Surrogate-model predictions

monoclinic HfO2 (space group P21/c), Ti on Hf's site next to interstitial Cu / surrogate HSE06 hybrid DFT (remark: shallow levels aren't counted) / transition level above valence band (-2/-3): 5.66 eV
zinc blende SiGe, vacancy–K complex (V_{Si}–K_{i}), ordered alloy / ML-predicted HSE06 hybrid DFT (remark: shallow levels aren't counted) / transition level above valence band (+1/0): 0.05 eV